## amorphous Ge24S76
ML-r2SCAN+rVV10 results
remark: a learned potential made the glass
Young's modulus: 11.6 GPa

## amorphous In21Sb14Te65
ML-r2SCAN+rVV10 results
remark: a learned potential made the glass
Young's modulus: 22.9 GPa

## amorphous B66H34 at 2.404 g/cm³
ML-r2SCAN+rVV10 results
remark: a learned potential made the glass
Young's modulus: 373 GPa

## amorphous Al62Ba38 oxynitride with 48% N
ML-r2SCAN+rVV10 results
remark: a learned potential made the glass
Young's modulus: 84 GPa

## amorphous (SnO2)0.597(SiO2)0.356(In2O3)0.047
ML-r2SCAN+rVV10 results
remark: a learned potential made the glass
Young's modulus: 94 GPa

## amorphous (SiO2)0.776(ZrO2)0.131(Al2O3)0.055(La2O3)0.038
ML-r2SCAN+rVV10 results
remark: a learned potential made the glass
Young's modulus: 70 GPa

## amorphous Nb13S13Se74
ML-r2SCAN+rVV10 results
remark: a learned potential made the glass
Young's modulus: 15.3 GPa

## amorphous Zn39Ni34N10H17 (density 2.777 g/cm³)
ML-r2SCAN+rVV10 results
remark: a learned potential made the glass
Young's modulus: 170 GPa